Surrogate-model predictions

Ta (110)/CaTiO₃ (001) junction; ML-r²SCAN+rVV10 (remark: this method failed a lab check: work of separation); work of separation: 2.4 J/m²
Rb₂TeCl₆ (111)/Cu₂O (111) junction; ML-r²SCAN+rVV10; work of separation: 0.6 J/m²
TiSi₂ (111) (Fddd)/Au (111) junction; ML-r²SCAN+rVV10; work of separation: 2.1 J/m²
Fm-3m Rh2P(110) on Cmcm La3TaO7(001); ML-r²SCAN+rVV10 (remark: this method failed a lab check: work of separation); work of separation: 1.5 J/m²
Zr (101̄1)/Al (111) junction; ML-r²SCAN+rVV10; work of separation: 3.1 J/m²
P63mc Ru7B3(0001) on Fm-3m HfO2(111); ML-r²SCAN+rVV10 (remark: this method failed a lab check: work of separation); work of separation: 1.9 J/m²
Nb (111)/BeTe (111)B junction; ML-r²SCAN+rVV10 (remark: this method failed a lab check: work of separation); work of separation: 2.4 J/m²
GdNbO₄ (010)/YNbO₄ (010) junction; ML-r²SCAN+rVV10; work of separation: 2 J/m²